ML-r2SCAN gives Fe$_{65}$Si$_{14}$P$_{21}$ metallic glass (remark: a learned potential made the glass) a mean bond length of 2.530 Å. ML-r2SCAN gives Ni$_{79}$Al$_{21}$ metallic glass (remark: a learned potential made the glass) a mean bond length of 2.501 Å. ML-r²SCAN+rVV10 gives amorphous Hf83Ge10Sn7 oxide (remark: a learned potential made the glass) a mean bond length of 2.085 Å. ML-r²SCAN+rVV10 predicts that amorphous Si83Cu17 oxynitride with 25% N (remark: a learned potential made the glass) has a mean bond length of 1.732 Å. ML-r2SCAN gives Zn$_{88}$Mo$_{5}$Si$_{7}$ metallic glass (remark: a learned potential made the glass) a mean bond length of 2.663 Å. ML-r²SCAN+rVV10 predicts that a-Ta$_{53}$Ge$_{47}$ (remark: a learned potential made the glass) has a mean bond length of 2.796 Å. ML-r²SCAN+rVV10 gives amorphous 65SnO$_{2}$·13.7Ga$_{2}$O$_{3}$·11.2In$_{2}$O$_{3}$·10SiO$_{2}$ (remark: a learned potential made the glass) a mean bond length of 2.025 Å. ML-r²SCAN+rVV10 predicts that amorphous 41.5ZnO·36.6TeO$_{2}$·14.6P$_{2}$O$_{5}$·7.3In$_{2}$O$_{3}$ (remark: a learned potential made the glass) has a mean bond length of 1.916 Å. ML-r²SCAN+rVV10 gives amorphous Co77Zr23 oxide (remark: a learned potential made the glass) a mean bond length of 2.048 Å. ML-r²SCAN+rVV10 predicts that amorphous 36.1La$_{2}$O$_{3}$·63.9ZrO$_{2}$ (remark: a learned potential made the glass) has a mean bond length of 2.328 Å. ML-r²SCAN+rVV10 predicts that amorphous Si89Ta11 oxynitride with 33% N (remark: a learned potential made the glass) has a mean bond length of 1.727 Å. ML-r2SCAN gives Zr$_{64}$Ti$_{27}$B$_{9}$ metallic glass (remark: a learned potential made the glass) a mean bond length of 3.046 Å.